Estimates from a network trained on simulations (not calculations).

ML-r²SCAN with hybrid band edges predicts that the Ta₀.₇Ga₀.₃O₂.₂/1L-MoTe₂ insulator-semiconductor interface (remark: a learned potential made the glass; this method failed a lab check) has a conduction-edge offset (barrier for electrons) of 0.7 eV.

ML-r2SCAN meta-GGA predicts that MgRh2B2N (P2/m) has a plasma frequency ω_p of 4.6 eV.

ML-r²SCAN+rVV10 predicts that melt-quenched amorphous Ge₃₃S₂₆Si₂₃Te₁₈ (remark: a learned potential made the glass) has a formation energy per atom (E_form) of -0.1 eV atom⁻¹.

ML-r2SCAN meta-GGA predicts that a HfScB₂(0 0 1) slab (#38) has a meta-GGA (r2SCAN) adsorption energy for *H of -1.1 eV.

ML-r²SCAN+rVV10 gives melt-quenched amorphous Se₆₃Ge₂₅Bi₁₂ (remark: a learned potential made the glass) a Young's modulus E of 17 GPa.

ML-r2SCAN meta-GGA predicts that Ba₂Au₄Sn₃Bi (#115) has a predicted band gap of 0.0 eV.

ML-r²SCAN+rVV10 gives a hafnium(0001)/MgMoN₂(101̄0) junction (remark: this method failed a lab check) a work of separation of 2.9 J/m2.

ML-r²SCAN+U predicts that NiInScF₆ (#149) (remark: without LO-TO splitting) has a highest Γ-point phonon frequency of 489 cm^-1.